compound & symmetry & functional & bulk elastic modulus [GPa] \\
\hline
ThIr₂As₂ & #200 & ML-r²SCAN & 179 \\